ML-DFT-r2SCAN predicts that LaAu2Sn2 (C2/m) has an average speed of sound of 1.85 km/s. ML-r²SCAN+rVV10 predicts that Ti2SbBr3F10 (P1) has an average speed of sound of 1.78 km/s.